{"compound": "Sr₀.₅Pb₀.₅Zr₀.₂₅Ti₀.₇₅O₃/KNbO₃ interface, strained to GdScO₃ (001)", "method": "an ML model of a dielectric-dependent hybrid + spin-orbit coupling", "remark": "this method failed a lab check", "ΔEv (Sr₀.₅Pb₀.₅Zr₀.₂₅Ti₀.₇₅O₃ relative to KNbO₃) [eV]": 0.85}